Task: estimate the ML-r2SCAN+rVV10 shifted to the HSE06 gap result for Rb2TaSbI6F8 [P3221].
Answer: index of refraction n for 589 nm light 2.08

Q: What does ML-r2SCAN shifted to the HSE06 gap give for O9Pu2Rb3Sr [Cm]?
A: The index of refraction n for 589 nm light is 2.19.

Q: What does ML-r2SCAN shifted to the HSE06 gap give for F6HgTc [R-3]?
A: The index of refraction n for 589 nm light is 1.72.

Task: estimate the ML-r2SCAN+rVV10 shifted to the HSE06 gap result for RbGeI3 (rubidium germanium triiodide) [R3m].
Answer: index of refraction n for 589 nm light 3.17